Surrogate-model predictions

{"formula": "film of Fm-3m Au(100) on Pm-3m LaMg(100)", "xc": "estimated r2SCAN+rVV10", "work of interfacial separation [J/m2]": 3.13}
{"formula": "film of P6_3mc AlN(10-10) on Pnma BaBr2(001)", "xc": "estimated r2SCAN+rVV10", "work of interfacial separation [J/m2]": 0.68}
{"formula": "film of Cmcm ScGe2(021) on P6_3/mmc V2AlC(0001)", "xc": "estimated r2SCAN+rVV10", "work of interfacial separation [J/m2]": 3.95}
{"formula": "film of P4/mmm MnPd(110) on Pnma PdGe(111)", "xc": "estimated r2SCAN+rVV10", "work of interfacial separation [J/m2]": 2.7}
{"formula": "film of Fd-3m NdPt2(110) on Fd-3m La2Hf2O7(110)", "xc": "estimated r2SCAN+rVV10", "remark": "this method failed a lab check: work of separation", "work of interfacial separation [J/m2]": 1.33}
{"formula": "film of P6_3/mmc Zr2InN(0001) on Im-3m Li(111)", "xc": "estimated r2SCAN+rVV10", "work of interfacial separation [J/m2]": 1.86}
{"formula": "film of C2/m Nb2Se(001) on Cmc2_1 Y3GaO6(110)", "xc": "estimated r2SCAN+rVV10", "remark": "this method failed a lab check: work of separation", "work of interfacial separation [J/m2]": 1.13}
{"formula": "film of Pnma TiSi(110) on I-42d CuAlS2(110)", "xc": "estimated r2SCAN+rVV10", "remark": "this method failed a lab check: work of separation", "work of interfacial separation [J/m2]": 1.3}
{"formula": "P63/mmc Ho(10-10) on Ibam Ba2ZnSb2(110)", "xc": "estimated r2SCAN+rVV10", "remark": "this method failed a lab check: work of separation", "work of interfacial separation [J/m2]": 1.19}
{"formula": "R-3m Ba3P2O8(0001) on P-4m2 Ga2AsP(100) [zincblende (110)]", "xc": "estimated r2SCAN+rVV10", "work of interfacial separation [J/m2]": 0.34}
{"formula": "Pbam Ti9Se2(100) on Pnma TlF3(101)", "xc": "estimated r2SCAN+rVV10", "remark": "this method failed a lab check: work of separation", "work of interfacial separation [J/m2]": 7.46}
{"formula": "Sb(0001) on HfO2(001) (tetragonal zirconia structure)", "xc": "estimated r2SCAN+rVV10", "remark": "this method failed a lab check: a work of adhesion's change between two substrates", "work of separation (WoS) [J/m2]": 0.33}
{"formula": "film of Pnma Cr3C2(100) on I-42d CuInSe2(110)", "xc": "estimated r2SCAN+rVV10", "remark": "this method failed a lab check: work of separation", "work of interfacial separation [J/m2]": 2.37}
{"formula": "Fm-3m Ac(110) on Fd-3m Ge(111)", "xc": "estimated r2SCAN+rVV10", "remark": "this method failed a lab check: work of separation", "work of interfacial separation [J/m2]": 2.09}
{"formula": "R-3m B13C2(0001) on R-3m Bi2Te2Se(0001)", "xc": "estimated r2SCAN+rVV10", "remark": "this method failed a lab check: work of separation", "work of interfacial separation [J/m2]": 1.16}
{"formula": "film of R32 Ni3Se2(01-12) on P2_1/c As2Se3(010)", "xc": "estimated r2SCAN+rVV10", "remark": "this method failed a lab check: work of separation", "work of interfacial separation [J/m2]": 0.45}
{"formula": "film of Im-3m Mo(100) on Fm-3m ZrC(100)", "xc": "estimated r2SCAN+rVV10", "work of interfacial separation [J/m2]": 3.3}
{"formula": "film of P-3m1 Sm2O2S(0001) on I-42d CuGaSe2(101)", "xc": "estimated r2SCAN+rVV10", "work of interfacial separation [J/m2]": 0.58}
{"formula": "Pm-3n Nb3Ge(111) on P21/m MoTe2(001)", "xc": "estimated r2SCAN+rVV10", "work of interfacial separation [J/m2]": 1.92}
{"formula": "film of Pnma Pd3B(001) on P6/mmm AlB2(0001)", "xc": "estimated r2SCAN+rVV10", "work of interfacial separation [J/m2]": 3.83}
{"formula": "Pnma ThSe2(001) on Fm-3m Li2O(111)", "xc": "estimated r2SCAN+rVV10", "work of interfacial separation [J/m2]": 0.85}
{"formula": "film of Fm-3m ThN(100) on P6_3/mmc Tl(0001)", "xc": "estimated r2SCAN+rVV10", "work of interfacial separation [J/m2]": 1.34}
{"formula": "film of Pm-3m TiIr3(100) on Fd-3m ZnGa2O4(100)", "xc": "estimated r2SCAN+rVV10", "remark": "this method failed a lab check: work of separation", "work of interfacial separation [J/m2]": 2.81}
{"formula": "P4/mmm TaRu(101) on P42/mnm Ti2N(210)", "xc": "estimated r2SCAN+rVV10", "work of interfacial separation [J/m2]": 4.1}